These calculated values have been blurred a little, so none is exact

According to approximate HSE06, nitrogen at an interstitial site next to a sulfur atom occupying an oxygen lattice site (N_{i}–S_{O}) in m-hafnium oxide (remark: S_O–N_i(+1) can rearrange into a lower defect; S_O–N_i can rearrange into a lower defect; N_i can rearrange into a lower defect; a level of S_O–N_i may be missing) has a complex binding energy for (S_{O}-N_{i})^• from S_{O}^× + N_{i}^• (positive = bound) of 0.75 eV.
At the approximate HSE06 level, an iron atom occupying a gallium lattice site next to a beryllium atom occupying a gallium lattice site (Fe_{Ga}–Be_{Ga}) in beta-gallium oxide (C2/m) shows a complex binding energy for Fermi level at the conduction band minimum (positive = bound) of -0.32 eV.
At the approximate HSE06 level, a magnesium vacancy next to a lithium atom occupying a magnesium lattice site (V_{Mg}–Li_{Mg}) in magnesium oxide (MgO) shows a complex binding energy for (Li_{Mg}-V_{Mg})′ from Li_{Mg}′ + V_{Mg}^× (positive = bound) of 0.07 eV.
According to approximate HSE06, a hafnium atom occupying a silicon lattice site next to a boron atom occupying a silicon lattice site (Hf_{Si}–B_{Si}) in beta-silicon nitride (remark: some electrons of B_Si–Hf_Si(-2) may be the host's own) has a complex binding energy for (B_{Si}-Hf_{Si})′′ from B_{Si}′ + Hf_{Si}′ (positive = bound) of -0.23 eV.
At the approximate HSE06 level, a tantalum atom occupying a tungsten lattice site next to a nitrogen atom occupying a selenium lattice site (Ta_{W}–N_{Se}) in 2H-tungsten diselenide shows a complex binding energy for (N_{Se}-Ta_{W})^× from N_{Se}^× + Ta_{W}′ + h⁺ (positive = bound) of 0.3 eV.
According to approximate HSE06, Al on Si's site next to B on Si's site in 4H-SiC (P63mc) has a complex binding energy for (Al_{Si}-B_{Si})′ from Al_{Si}′ + B_{Si}^× (positive = bound) of 0.52 eV.
At the approximate HSE06 level, antisite silicon on the hafnium sublattice next to a phosphorus atom occupying a silicon lattice site (Si_{Hf}–P_{Si}) in hafnon (hafnium silicate) shows a complex binding energy for neutral defects (positive = bound) of 2.41 eV.
According to approximate HSE06, a nitrogen atom occupying an oxygen lattice site next to a nitrogen atom occupying an oxygen lattice site (N_{O}–N_{O}) in α-alumina (R-3c) has a complex binding energy for (N_{O}-N_{O})′ from N_{O}′ + N_{O}^× (positive = bound) of 0.01 eV.
According to approximate HSE06, a tin atom occupying a gallium lattice site next to a tin atom occupying a gallium lattice site (Sn_{Ga}–Sn_{Ga}) in gallium arsenide (GaAs) has a complex binding energy for neutral defects (positive = bound) of -0.1 eV.
At the approximate HSE06 level, a nitrogen atom occupying an oxygen lattice site next to an aluminum atom occupying a titanium lattice site (N_{O}–Al_{Ti}) in anatase titanium dioxide (I41/amd) shows a complex binding energy for (Al_{Ti}-N_{O})^•••• from Al_{Ti}′ + N_{O}^••••• (positive = bound) of 0.88 eV.
According to approximate HSE06, a zirconium atom occupying an yttrium lattice site next to a silicon atom occupying an yttrium lattice site (Zr_{Y}–Si_{Y}) in cubic yttrium oxide has a complex binding energy for (Si_{Y}-Zr_{Y})′′ from Si_{Y}′ + Zr_{Y}′ (positive = bound) of 0.64 eV.
According to approximate HSE06, hydrogen at an interstitial site next to a zinc atom occupying an indium lattice site (H_{i}–Zn_{In}) in indium phosphide (InP) has a complex binding energy for (Zn_{In}-H_{i})^× from Zn_{In}′ + H_{i}^• (positive = bound) of 0.79 eV.
According to approximate HSE06, La on Ca's site next to O on F's site in CaF2 (Fm-3m) (remark: the host may rearrange around La_Ca–O_F(+2); the host may rearrange around O_F(+1)) has a complex binding energy for (La_{Ca}-O_{F})^•• from La_{Ca}^• + O_{F}^• (positive = bound) of -0.65 eV.
According to approximate HSE06, a sulfur atom occupying an oxygen lattice site next to an indium atom occupying a zinc lattice site (S_{O}–In_{Zn}) in zinc oxide (ZnO) has a complex binding energy for (In_{Zn}-S_{O})^• from In_{Zn}^• + S_{O}^× (positive = bound) of -0.24 eV.
At the approximate HSE06 level, a titanium atom occupying a zirconium lattice site next to a calcium atom occupying a zirconium lattice site (Ti_{Zr}–Ca_{Zr}) in monoclinic zirconia (remark: the host may rearrange around Ca_Zr–Ti_Zr(+1); a lower state of Ca_Zr–Ti_Zr(+1) may be missing; the host may rearrange around Ca_Zr(0)) shows a complex binding energy for (Ca_{Zr}-Ti_{Zr})^• from Ca_{Zr}^× + Ti_{Zr}^• (positive = bound) of 0.79 eV.
According to approximate HSE06, iron at an interstitial site next to germanium at a substitutional site (Fe_{i}–Ge_{Si}) in silicon (Si) has a complex binding energy for (Ge_{Si}-Fe_{i})^• from Ge_{Si}^× + Fe_{i}^• (positive = bound) of 0.28 eV.